Estimates from a network trained on simulations for possibly hypothetical materials (not first-principles results):

Hf3IrCu2Al3 (P-62m, #189) was studied in ML-r2SCAN, where its lightness (L*) equals 76.

KCaAsO4 (Pnma, #62) was studied in ML-r2SCAN, where its Poisson's ratio equals 0.29.

Within ML-r2SCAN shifted to the HSE06 gap + spin-orbit coupling, BeS (F-43m) is found to have a maximum theoretical PV efficiency for a 0.5-micrometer-thick absorber (direct absorption only) of 0 %.

Within ML-r2SCAN+rVV10, Ba2SiTe4 (P21/m) is found to have a vibrational free energy at 100 K of 11 meV atom⁻¹.

Within ML-r2SCAN+rVV10, C22H24N4O4Sn (P-1, #2) is found to have an estimated band gap volume deformation potential of 1.0 eV.

Within ML-r2SCAN+U, HoCoO3 (P21/c, #14) is found to have a speed of sound (longitudinal) of 6.3 km/s.

Cd6AuO8 (Fm-3m) was studied in ML-r2SCAN, where its imaginary dielectric function ε2 (interband only) at 3 eV equals 2.4.

RhAu9In2 (P4/mmm) was studied in ML-r2SCAN, where its RMS Fermi velocity equals 7.5 ×10⁵ m/s.

Within ML-r2SCAN, La8CoGa2 (Fm-3m, #225) is found to have an imaginary dielectric function ε2 (interband only) at 0.75 eV of 64.

Within ML-r2SCAN+U and HSE06, KLiB2Si4O12 (C2/m, #12) is found to have an integrated molar absorption coefficient of the strongest IR band of 2848 km/mol.

amorphous In30As13Se57 was studied in ML-r2SCAN+rVV10 (remark: a learned potential made the glass), where its mean coordination number ⟨r⟩ equals 3.

CsNaNbOF5 (P4/nmm, #129) was studied in ML-r2SCAN, where its in-plane electron effective mass m*ab equals 23 m0.